Estimated by a model fitted to DFT

Formula & Theory & Remark & Result \\
\hline
Im-3m Cr(110) on P3121 B2O3(01-11) & ML-r2SCAN+rVV10 & this method failed a lab check: work of separation & work of separation (WoS) 1.1 J/m^2 \\
MoO$_2$(010) (P2$_1$/c) grown on PaAs(100) (Fm$\bar{3}$m) & ML-r2SCAN+rVV10 & - & work of separation (WoS) 2.27 J/m^2 \\
Pnma LaInO3(001) on P63/mmc InGaO3(0001) & ML-r2SCAN+rVV10 & - & work of separation (WoS) 2.16 J/m^2 \\
Ce(111) on Si3N4(10−10) (β-silicon nitride structure) & ML-r2SCAN+rVV10 & this method failed its lab check & interfacial cleavage energy 2.5 J/m^2 \\
HfC(100) (Fm$\bar{3}$m) grown on SrCaSn(100) (Pnma) & ML-r2SCAN+rVV10 & this method failed a lab check: work of separation & work of separation (WoS) 0.91 J/m^2 \\
Pm-3m YbHg(110) on P-3m1 CaMg2Sb2(0001) & ML-r2SCAN+rVV10 & this method failed a lab check: work of separation & work of separation (WoS) 1.17 J/m^2 \\
ZrIr$_3$(111) (Pm$\bar{3}$m) grown on FeSe$_2$(001) (Pnnm) & ML-r2SCAN+rVV10 & this method failed a lab check: work of separation & work of separation (WoS) 2.86 J/m^2 \\
Pnma Sb2S3(100) on Fm-3m Mg2Si(111) & ML-r2SCAN+rVV10 & - & work of separation (WoS) 0.53 J/m^2 \\
Pt(111) (Fm$\bar{3}$m) grown on GdScO$_3$(110) (Pnma) & ML-r2SCAN+rVV10 & this method failed a lab check: work of separation & work of separation (WoS) 1.48 J/m^2 \\
I41md TaAs(101) on Fm-3m Rh(100) & ML-r2SCAN+rVV10 & - & work of separation (WoS) 4.77 J/m^2 \\
CoGe(001) (C2/m) grown on La$_2$BiO$_2$(101) (I4/mmm) & ML-r2SCAN+rVV10 & - & work of separation (WoS) 2.1 J/m^2 \\
Li(100) (Im$\bar{3}$m) grown on YbPd(110) (Pm$\bar{3}$m) & ML-r2SCAN+rVV10 & - & work of separation (WoS) 1.33 J/m^2 \\